Machine-learning estimates, not calculations

ML-estimated HSE06 run on wurtzite AlN, Mn on Al's site next to Y on Al's site finished: binding energy (positive if they attract) (between neutral defects) = 0.21 eV
ML-estimated HSE run on 4H-SiC (P63mc), H on Si's site next to vanadium (V, which isn't a vacancy) on Si's site finished: binding energy (positive if they attract) (H_Si(-1) + vanadium_Si(0) → H_Si–vanadium_Si(-1)) = 1.05 eV
estimated HSE06 run on monoclinic ZrO2 (P21/c), substitutional B on the Zr site adjacent to an interstitial F atom finished: binding energy (positive if they attract) (B_Zr(0) + F_i(0) → B_Zr–F_i(0)) = 1.73 eV
estimated HSE06 run on polar orthorhombic HfO2, nearest-neighbor pair of yttrium at a hafnium site and sulfur at an oxygen site finished: energy gain upon S_O(-1) + Y_Hf(-1) → S_O–Y_Hf(-2) = 0.03 eV